CoOsF6 (space group P-31c), at 300 K
functional: ML-r2SCAN+U
lattice thermal conductivity κl in the absence of isotopic disorder: 4.3 W m-1 K-1

interface of β-Al0.75In0.5Ga0.75O3 with β-Al1.25In0.5Ga0.25O3 grown on β-AlIn0.25Ga0.75O3(−201)
functional: an ML model of a dielectric-dependent hybrid with spin–orbit coupling
remark: this method failed a lab check
conduction band offset ΔEc (positive if lower in β-Al0.75In0.5Ga0.75O3): 0.44 eV

TiVW2C4 (space group R-3m), (0001) surface
functional: ML-r²SCAN
work function φ: 3.41 eV

BaGeN3 (space group P21/c)
functional: ML-G0W0 with spin-orbit coupling
estimated band gap: 3.39 eV

monoclinic Ni6Cr2V4Mg4O29 (space group P2_1/c, monoclinic)
functional: ML-r2SCAN+U and HSE06
ε(0): 9.7

monoclinic GaAu3BaS4 (space group P2/c, monoclinic)
functional: ML-r²SCAN
heat of formation: -0.85 eV per atom

tetragonal PdIr3 (space group P4/mmm, tetragonal)
functional: ML-r²SCAN
B0: 320 GPa

HfW2 on Ge(110)
functional: ML-r2SCAN with HSE06 band edges
remark: this method failed a lab check
ΦBn: 0.47 eV